## Fr2Cs3Ga5P10 [P-1], neutral P vacancy, P-rich
ML-DFT (r2SCAN) results
defect formation energy: 1.71 eV

## rhombohedral MoAsPO6 [#148]
ML-DFT (r2SCAN) results
remark: without LO-TO splitting
top optical phonon: 1106 cm⁻¹

## Ba2MgGa2P4 [C2/m], Fe on Mg's site
ML-r²SCAN with HSE06 band edges results
remark: further charges may be stable
transition level above valence band (+1/0): 0.40 eV

## rhombohedral CsTbS2 [#166]
ML-r²SCAN+rVV10 results
remark: without LO-TO splitting
top optical phonon: 275 cm⁻¹

## Al2SeO2 [I41md], (100) surface, from the bulk band edges
ML-r²SCAN+rVV10 results
ionization potential: 6.30 eV

## monoclinic GaAlSnTe [#9]
an ML model of an optimally tuned hybrid with spin-orbit coupling results
predicted band gap: 1.10 eV

## triclinic Gd5FeRe3O16 [#2]
ML-r²SCAN+U results
hole mass: 5.8 m_e

## tetragonal Na2GaAlO4 [#82]
ML-r²SCAN+D4 results
bulk modulus: 84 GPa

## rhombohedral BaTiF6(10-10)/monoclinic HfZrO4(001) [ferroelectric hafnia (100)] junction
ML-r²SCAN+rVV10 with HSE06 band edges results
valence offset (film less substrate): -2.69 eV

## Mn6NiPt [P4/mmm]
ML-DFT (r2SCAN) results
shear modulus: 73 GPa

## cubic NaCl(110)/monoclinic ZrS3(001) junction
ML-r²SCAN+rVV10 with HSE06 band edges results
valence offset (film less substrate): -0.88 eV

## Ce(001)/LaInO3(100)
ML-r²SCAN+rVV10 with HSE06 band edges results
electron barrier: 0.51 eV